None of the values below was calculated or measured; each is a machine-learned estimate of what the named method would yield. Some random noise has been added.

Entry for Al3Sc(111) on Ta2C(0001) (anti-CdI2 structure) with 1.0e15 N atoms per square centimetre trapped beneath the film (remark: not checked against measurements): ML-r2SCAN meta-GGA work of separation = about 2.1 J m⁻².
If ML-r2SCAN meta-GGA is used for the Ca(111)/Ti-terminated Ti2AlC(0001) (211 MAX structure) interface with 1.86 ML of S (remark: not checked against measurements), the resulting work of separation (relaxed separated slabs minus the joined interface, per unit area, with the impurity on its preferred side) is 2.80 J m⁻².
The entry for an overlayer of Au(111) on Ti-terminated Ti2SC(0001) (211 MAX structure) with 1.3e15 atoms/cm² of N at the buried interface (remark: this method has passed no lab check, and failed one on pairs that react) records the ML-r2SCAN+rVV10 relaxed separation work (lower of the values for leaving the impurity on the film or on the substrate) as about 0.3 J m⁻².
The ML-r2SCAN meta-GGA data give the work of separation for Au(001) on VN(110) (rock salt structure) with a sheet density of 2.8e14 N atoms per cm² trapped beneath the film (remark: not checked against measurements) as 1.0 J m⁻².
According to ML-r2SCAN+rVV10, the work of separation for Rh(111) bonded to VN(001) (rock salt structure) with Cl at 5.4 atoms per nm² in between (remark: this method has passed no lab check, and failed one on pairs that react) equals 0.5 J m⁻².
With exchange and correlation described by ML-r2SCAN meta-GGA, the relaxed separation work (lower of the values for leaving the impurity on the film or on the substrate) for Be(0001) bonded to Nb-terminated NbB2(0001) (aluminium diboride structure) with 8.6e14 S atoms per square centimetre in between (remark: not checked against measurements) is 0.23 J m⁻².
Next is Os(0001)/Pd2Si(11-21) (Fe2P structure) with Ti at 0.38 monolayer coverage between film and substrate (remark: this method has passed no lab check, and failed one on pairs that react), where ML-r2SCAN+rVV10 puts the relaxed adhesion energy (work per area to split the interface, minimized over which surface keeps the impurity) at about 4.0 J m⁻².
For Nb2C(01-12) (anti-CdI2 structure) covered first with 3.5e14 Mg atoms per square centimetre and then with Au(001) (remark: this method has passed no lab check, and failed one on pairs that react), the interfacial work of separation at the ML-r2SCAN+rVV10 level of theory is 3.5 J m⁻².
Within the ML-r2SCAN meta-GGA approximation, the work of separation (relaxed separated slabs minus the joined interface, per unit area, with the impurity on its preferred side) for the Cr(110)/NaF(001) (rock salt structure) interface with C at 0.20 monolayer coverage (remark: not checked against measurements) takes the value 0.1 J m⁻².
The predicted relaxed work of separation for a film of NiAl(110) on VC(001) (rock salt structure) with Ti impurities at 6.5e14 cm⁻² at the interface (remark: not checked against measurements), using ML-r2SCAN meta-GGA, is 2.7 J m⁻².
ML-r2SCAN+rVV10 relaxed work of adhesion for Zn(0001) on Al-terminated Ti2AlC(0001) (211 MAX structure) with an amount of F equivalent to 0.44 ML between them (remark: this method has passed no lab check, and failed one on pairs that react): 0.9 J m⁻².
Our ML-r2SCAN meta-GGA estimate of the work of separation after relaxation for Nb(110) in contact with LaOCl(001) (matlockite structure) across an interface containing 3.0e14 B atoms per square centimetre (remark: not checked against measurements) is 0.6 J m⁻².
Entry for Al(111) on HfSi2(101) (C49 structure) with H at a coverage of 0.90 ML trapped beneath the film (remark: not checked against measurements): ML-r2SCAN meta-GGA relaxed separation energy per unit area = 1.0 J m⁻².
With exchange and correlation described by ML-r2SCAN+rVV10, the relaxed work of separation for Os(0001) on ZnO(10-10) (wurtzite structure) with an amount of H equivalent to 0.62 ML trapped beneath the film (remark: this method failed a lab check: a work of adhesion's change between two substrates) is about 1.1 J m⁻².
With ML-r2SCAN meta-GGA, the relaxed separation energy per unit area for In(101) deposited over an amount of N equivalent to 0.60 ML on CoSi2(110) (fluorite structure) (remark: not checked against measurements) is 1.41 J m⁻².
We report the ML-r2SCAN meta-GGA impurity-modified work of separation for an overlayer of Ga(010) on MgF2(110) (rutile structure) with 8.4e14 atoms/cm² of Cl at the buried interface (remark: not checked against measurements) as 0.1 J m⁻².
